Estimated by a model fitted to DFT

[ML-predicted r2SCAN+rVV10] P6₃/mmc GaS(0001)/Pnma SrY₂O₄(100): W_sep = 0.38 J m⁻²
[ML-predicted r2SCAN+rVV10] P6₃/mmc Hf(101̄1)/Pnma PtGe(101): W_sep = 4.05 J m⁻²
[ML-predicted r2SCAN+rVV10] Im3̄m Cs(100)/I4/mmm ZrAl₃(001): W_sep = 0.64 J m⁻²
[ML-predicted r2SCAN+rVV10] Pm-3m YZn(100) on Pbcn W2C(111): W_sep = 3.87 J m⁻²
[ML-predicted r2SCAN+rVV10] I4/mcm Ir₃Si(110)/Cmcm Fe₃Al₂Si₄(001): W_sep = 6.14 J m⁻²
[ML-predicted r2SCAN+rVV10] P4/mmm TaRu(101)/R3̄m HgIn(011̄2): W_sep = 2.48 J m⁻²
[ML-predicted r2SCAN+rVV10] F-43m GaP(111)A on R-3m RbErO2(10-14): W_sep = 0.97 J m⁻²
[ML-predicted r2SCAN+rVV10] Fm-3m Pb(111) on C2/m Ni3Sn4(100): W_sep = 1.94 J m⁻²
[ML-predicted r2SCAN+rVV10] Pm-3m TaIr3(110) on P4/mmm MnPt(110): W_sep = 4.66 J m⁻²
[ML-predicted r2SCAN+rVV10] Pm3̄n Mo₃Si(110)/R3̄c GaF₃(101̄4) (remark: this method failed a lab check: work of separation): W_sep = 1.65 J m⁻²
[ML-predicted r2SCAN+rVV10] Pm3̄m LuMg(111)/F4̄3m SiC(111)B (remark: this method failed a lab check: work of separation): W_sep = 3.78 J m⁻²
[ML-predicted r2SCAN+rVV10] Pmn21 WTe2(001) on R-3m Sr2NBr(10-14) (remark: this method failed a lab check: work of separation): W_sep = 0.49 J m⁻²
[ML-predicted r2SCAN+rVV10] Fm3̄m TaN(100)/Fm3̄m YN(100) (remark: this method failed a lab check: work of separation): W_sep = 1.29 J m⁻²
[ML-predicted r2SCAN+rVV10] I4₁md NbAs(101)/P4/nmm PrOI(001) (remark: this method failed a lab check: work of separation): W_sep = 0.29 J m⁻²
[ML-predicted r2SCAN+rVV10] Pm3̄m CoAl(110)/P6₃/mmc Mo₂GaC(101̄2): W_sep = 3.14 J m⁻²
[ML-predicted r2SCAN+rVV10] I4̄ Ni₃P(110)/Pm3̄n Nb₃Ge(110): W_sep = 4.3 J m⁻²
[ML-predicted r2SCAN+rVV10] P-31m CdAs2O6(10-12) on P41212 SiO2(001): W_sep = 2.36 J m⁻²
[ML-predicted r2SCAN+rVV10] P4̄3m Cu₃NbS₄(100)/P6₃mc GaN(112̄0): W_sep = 1.17 J m⁻²
[ML-predicted r2SCAN+rVV10] P-6m2 MoP(10-11) on P42/mnm TaO2(110): W_sep = 1.79 J m⁻²
[ML-predicted r2SCAN+rVV10] P21212 Pd7Se4(010) on Pbcn MgTe2O5(001) (remark: this method failed a lab check: work of separation): W_sep = 0.88 J m⁻²
[ML-predicted r2SCAN+rVV10] Fm-3m NiSi2(111) on P21/c LaVO4(010) (remark: this method failed a lab check: work of separation): W_sep = 0.84 J m⁻²
[ML-predicted r2SCAN+rVV10] I4/mcm CoSn₂(100)/Imma MgB₇(001) (remark: this method failed a lab check: work of separation): W_sep = 2.19 J m⁻²
[ML-predicted r2SCAN+rVV10] P6₃/mmc Ru(101̄0)/Cmc2₁ MoP₂(010): W_sep = 3.68 J m⁻²
[ML-predicted r2SCAN+rVV10] P6̄2m Pd₂Ge(101̄0)/Fm3̄m ThSe(100): W_sep = 2.35 J m⁻²
[ML-predicted r2SCAN+rVV10] I4/mmm TiGa₃(001)/Pnma HfSi(210): W_sep = 3.03 J m⁻²
[ML-predicted r2SCAN+rVV10] P2₁3 PdGa(110)/C2/c Ta₂O₅(111) (remark: this method failed a lab check: work of separation): W_sep = 0.89 J m⁻²
[ML-predicted r2SCAN+rVV10] I4/mcm Mo₅Ge₃(110)/Fm3̄m Rh(111): W_sep = 4.5 J m⁻²
[ML-predicted r2SCAN+rVV10] F4̄3m AlP(110)/I4̄2d ZnSiAs₂(100): W_sep = 0.73 J m⁻²
[ML-predicted r2SCAN+rVV10] Fm3̄m Al(100)/I4/mcm Ta₂Si(211): W_sep = 3.34 J m⁻²
[ML-predicted r2SCAN+rVV10] R3m RbIO₃(112̄0)/P2₁/m ZrSe₃(001): W_sep = 0.23 J m⁻²
[ML-predicted r2SCAN+rVV10] R3̄m Bi(011̄5)/Pm3̄m HfRu(100): W_sep = 2.57 J m⁻²
[ML-predicted r2SCAN+rVV10] P4/mmm TiAl(101)/Fm3̄m Ca(110): W_sep = 1.62 J m⁻²